* Fe10GaAl5 (I422), (332) surface: ML-RPBE E_ad of N using RPBE -0.81 eV
* rubidium lead chloride (Rb4PbCl6) (#167), (11-20) slab: ML-r2SCAN+rVV10 IP 5.84 eV
* amorphous silicon lanthanum oxynitride (Si0.85La0.15O1.547N0.252): an ML model of a learned potential density (d) 3.01 g/cc
* Sn(SO3)2 (#205): ML-DFT (r2SCAN) E_form -1.35 eV/atom
* film of monoclinic SrAl4O7 (110) on tetragonal Ag2BaGeS4 (110): ML-r2SCAN+rVV10 with HSE06 band edges valence-band edge of SrAl4O7 above that of Ag2BaGeS4 -2.72 eV
* orthorhombic Sb2Se3 (100) on top of cubic PbS (100): ML-r2SCAN+rVV10 (remark: this method failed a lab check) ideal work of separation 0.30 J/m2
* Li3Hf4Ta2Ge6 (Pmmm): ML-DFT (r2SCAN) bulk modulus B_0 125 GPa
* CuZn (110) on an YVO4 (100) substrate: ML-r2SCAN+rVV10 with HSE06 band edges n-type Schottky barrier 0.36 eV